Estimated by a model fitted to DFT

With surrogate HSE06, we obtain for the S_N-V_N pair in charge state 0 in Si3N4 (P63/m) (β-phase) a rate-limiting migration barrier of 5.32 eV.
With ML-predicted r2SCAN, we obtain for O migration by the interstitial mechanism in C (Fd-3m) (diamond-cubic, charge 0) a migration barrier of 3.34 eV.
Calculations on interstitially diffusing Cr carrying total charge 0 in wurtzite GaN with ML-estimated HSE06 yield a migration barrier of 1.61 eV.
Calculations on Zn_Ti bound to a nearest-neighbour Ti vacancy, q = -6 in TiO2 (anatase) with surrogate r2SCAN yield a kinetic barrier to long-range diffusion of 2.08 eV.
With ML-HSE06, we obtain for Ta on Al moving with a neighbouring V_Al in the -1 charge state in Al2O3 (corundum) a rate-limiting migration barrier of 2.75 eV.
With ML-r2SCAN, we obtain for Co_int in charge state +3 in AlN (P63mc) (wurtzite) an activation energy for migration of 2.84 eV.
With ML-estimated HSE06, we obtain for manganese migration by the interstitial mechanism in Ge (Fd-3m) (diamond-cubic, charge +2) a migration barrier of 0.51 eV.
With surrogate r2SCAN, we obtain for Br interstitial carrying total charge -1 in cubic BN a hopping barrier for long-range diffusion of 2.77 eV.
Calculations on interstitial Cr with charge +2 in ZrO2 (tetragonal) with ML-HSE06 yield a migration barrier of 2.31 eV.
Calculations on vanadium migration by the interstitial mechanism in SiGe (F-43m) (ordered zinc-blende, charge +1) with estimated HSE06 hybrid DFT yield a migration barrier of 1.26 eV.
Calculations on vacancy-mediated Cl_O (V_O partner) in charge state +1 in SrTiO3 (tetragonal) with ML-HSE06 yield a hopping barrier for long-range diffusion of 2.2 eV.
Calculations on Be atom at an interstitial site, q = +2 in litharge-type SnO with ML-predicted HSE06 yield an energy barrier for diffusion (excluding formation) of 0.77 eV.
With surrogate r2SCAN, we obtain for Cr in interstitial configuration carrying total charge +2 in Ga2O3 (β-phase) a migration barrier of 0.66 eV.
Calculations on Br_O with a neighbouring V_O [+3] in ZrSiO4 (I41/amd) (zircon-type) with estimated r2SCAN yield a diffusion barrier of 2.73 eV.
With ML-estimated r2SCAN, we obtain for Mn_N with a neighbouring V_N in TaN (P-6m2) (WC-type) a rate-limiting migration barrier of 4.69 eV.
Calculations on Au interstitial carrying total charge 0 in polar orthorhombic HfO2 with ML-predicted HSE06 yield a diffusion barrier of 1.36 eV.